Approximate values: calculated results with some random noise added.

According to approximate r²SCAN, the solute–vacancy pair binding energy (negative = repulsive) for Ti-vacancy-assisted migration of Ti-site Zr in hcp titanium (P6_3/mmc) equals 0.24 eV.
The approximate r²SCAN+rVV10 with HSE06 band edges value of the VBO (CaO2 relative to Sr3GeO) for Pnma Sr3GeO(010) with an I4/mmm CaO2(001) overlayer is -3.0 eV.
Here the segregation energy from bulk AlAs for substitutional O on the As site at the AlAs/GaAs(001) interface (1.56×10¹⁴ per cm²) (remark: a nearly equal site gives another shift) is given by approximate r²SCAN as about 0.0 eV.
The pairing energy for neutral defects (positive means attraction) obtained with approximate HSE06 for interstitial H next to interstitial H in 2H-MoS2 (P63/mmc) is about 2.0 eV.
Going by approximate HSE06, the migration barrier in all three dimensions for N migration by the vacancy mechanism in Sc2O3 (Ia-3, bixbyite, on O's site, paired with a vacancy of O, charge +1) should be about 1.64 eV.
The approximate HSE06 prediction for the migration barrier in all three dimensions of C migration by the interstitial mechanism in AlN (P63mc, wurtzite, charge -2) (remark: In r2SCAN a form with the displaced host atom further from the guest, or the host further rearranged, lies up to 0.1 eV below the lowest compact form) is 1.79 eV.
Next is the S-F pair (SO–FO) in β-gallium oxide, where approximate HSE06 puts the pairing energy for neutral defects (positive means attraction) at about 0.77 eV.
Modelling C on Si's site next to interstitial O in beta-Si3N4 (P63/m) (remark: C_Si–O_i(0) can rearrange into a lower defect; C_Si–O_i can rearrange into a lower defect) with approximate HSE06, one finds that the metastable trap depth Ec − Et (0/1-) is about 2.44 eV.
The short answer is that the approximate HSE06 (Ansatz, on a learned potential's structure, mesh ang: 24) segregation energy per defect for the Cl-doped Ir Σ5(310) grain boundary (substitution at the loose site) is about -3.1 eV.
This section concerns Cr interstitial migration in ordered zinc-blende GeSi (F-43m, 1+ charge state, unpaired electrons: 5), whose migration barrier in all three dimensions in approximate HSE06 is 0.25 eV.
